Ba4TcO6 [R-3c, No. 167] by ML-DFT-r2SCAN → static k value 20.1
ScAgSe2 [P3m1, No. 156] by ML-DFT-r2SCAN → static k value 20.0
YMg(GeN2)N [R3m, No. 160] by ML-DFT-r2SCAN → static k value 15.6
Cd(H2VO2)2 [I212121, No. 24] by ML-r2SCAN and r2SCAN+rVV10 → static k value 10.5
ScO(IO3) [Pnma, No. 62] by ML-r2SCANh → static k value 12.8
Cs16Zn3Sn14Ge2Te21 [P1, No. 1] by ML-r2SCAN+rVV10 → static k value 12.8
CrO2 [C2/c, No. 15] by ML-DFT-r2SCAN → static k value 14.7
Mg4ZnS5 [I-4m2, No. 119] by ML-r2SCAN and r2SCAN+rVV10 → static k value 6.7
ThHfO4 [I41/amd, No. 141] by ML-DFT-r2SCAN → static k value 17.5
Al5P3Po3 [Pmm2, No. 25] by ML-r2SCANh → static k value 10.3
Mg4P6N12Se [I-43m, No. 217] by ML-DFT-r2SCAN → static k value 7.4
Ba2GaDyO5 [P21/m, No. 11] by ML-r2SCAN+U and HSE06 → static k value 18.7
MoB2O6 [P-1, No. 2] by ML-DFT-r2SCAN → static k value 7.9
KAu(TeO4)2 [C2/c, No. 15] by ML-DFT-r2SCAN → static k value 9.1
K2V2Co2Ni2O11 [Pnma, No. 62] by ML-DFT-r2SCAN → static k value 9.1
Cu2N2O7 [C2/c, No. 15] by ML-DFT-r2SCAN → static k value 6.21
Ba3CaO4 [R-3c, No. 167] by ML-r2SCANh → static k value 35.7
BSeO4F [P3, No. 143] by ML-DFT-r2SCAN → static k value 4.79
NiCrO(PO4) [C2/c] by ML-r2SCAN+U and HSE06 → static k value 8.4
Sr2CdSe3 [P-3m1, No. 164] by ML-r2SCAN and r2SCAN+rVV10 → static k value 15.5
Fr4RuO5 [I4, No. 79] by ML-DFT-r2SCAN → static k value 12.5
AgMg2InS4 [P4mm, No. 99] by ML-r2SCAN and r2SCAN+rVV10 → static k value 8.5
CuAlTe2 [I-42d, No. 122] by ML-r2SCAN and r2SCAN+rVV10 → static k value 9.9
TmNbO4 [P21, No. 4] by ML-DFT-r2SCAN → static k value 23.3